The ML-estimated band gap of Cu2Bi0.6Ti0.4Se3 is close to 0.13 eV.